Calculated results with some random noise added

With approximate HSE06 hybrid DFT, we obtain for C on Al's site next to Zr on Al's site in alpha-Al2O3 (space group R-3c) (remark: C_Al–Zr_Al(-2) has rearranged away from the named sites; the host may rearrange around C_Al–Zr_Al(-2); the host may rearrange around C_Al(-3)) an E<sub>b</sub> (C<sub>Al</sub>[3-] + Zr<sub>Al</sub>[+] -> (C<sub>Al</sub>–Zr<sub>Al</sub>)[2-], positive = bound) of 2.73 eV.